Approximate values from a learned model for known or invented materials (not calculations).

Calculations on a-GaTeSe (atomic ratio Ga:Te:Se = 33:12:55) with ML-r2SCAN with HSE06's shift (remark: a learned potential made the glass; this method failed a lab check) yield a predicted Tauc gap of 1.32 eV.
Calculations on F-43m AlAs(110) on Fm-3m LaN(100) with ML-r2SCAN+rVV10 with HSE06 band edges yield a valence offset (film less substrate) of 0.23 eV.
With ML-r2SCAN+rVV10 with HSE06 band edges, we obtain for 6H SiC(10-10) covered by F-43m ZnSe(110) a valence offset (film less substrate) of 0.11 eV.
Calculations on Th₅Pb₄ (space group P6₃/mcm) with ML-r2SCAN yield a bulk modulus of 75 GPa.
With ML-r2SCAN+rVV10, we obtain for YCl₃·6H₂O (space group P2/c) a bulk modulus of 26.5 GPa.
Calculations on K₂NaBrF₆ (space group Pbcn) with ML-r2SCAN yield a hole mass of 17.5 m_e.
With ML-r2SCAN, we obtain for ScB2 on CdTe(001) an interface energy of 0.94 J/m².
Calculations on Na3Dy3Lu6O8F14 (space group Pnma) with ML-HSE06 (remark: 4f levels left out) yield a predicted band gap of 6.40 eV.
Calculations on Hf3Sc2B6 (space group I4/m) with ML-r2SCAN (remark: without LO-TO splitting) yield a highest zone-center phonon frequency of 755 cm⁻¹.
Calculations on Ba₈CaPoO₁₁ (space group Pmmn) with ML-r2SCAN yield a static dielectric constant of 37.1.
With ML-RPBE, we obtain for the (113) surface of TiVB₂ (space group Amm2) an adsorption energy of N by RPBE of -2.12 eV.
Calculations on a-Mg–Si–O–N (20.5 at.% Mg, 20.5 at.% Si, 54.3 at.% O and 4.7 at.% N) with ML-r2SCAN (remark: a learned potential made the glass) yield a predicted gap with tail states of 3.70 eV.